{"formula": "Cu2BeSiTeS3", "sg": "Cm", "case": "(110)-oriented surface, from the bulk band edges", "xc": "ML-r2SCAN", "electron affinity [eV]": 3.83}
{"formula": "Ti5Ni2Sb3As", "sg": "I4/mmm", "xc": "ML-r2SCAN", "density [g/cm³]": 6.85}
{"formula": "Pd2O(SO4)", "sg": "Cmce", "xc": "ML-r2SCAN+rVV10", "estimated gap slope with log volume [eV]": 0.20}
{"formula": "RhSb3AlB3", "sg": "Pmmm", "xc": "ML-r2SCAN", "interband ε2 (2 eV)": 18.2}
{"formula": "Hf4Zn5C4N2", "sg": "Pmma", "xc": "ML-r2SCAN", "resistivity times mean free path along worst axis [×10⁻¹⁶ Ω m²]": 206}
{"formula": "CdCo4Ni3O8", "sg": "Pnna", "xc": "ML-HSE06", "lead of parallel spins over the best other order [meV per magnetic atom]": -71}
{"formula": "NaLiCoO3", "sg": "Cmcm", "xc": "ML-r2SCAN+U shifted to the HSE06 gap", "efficiency of an ideal solar cell 0.5 μm thick by direct absorption [%]": 16.9}
{"formula": "non-crystalline Ta0.8Si0.2OxNy (N/(N+O) = 0.47)", "xc": "ML-r2SCAN with HSE06's shift", "remark": "a learned potential made the glass; this method failed a lab check", "refractive index at 633 nm": 2.385}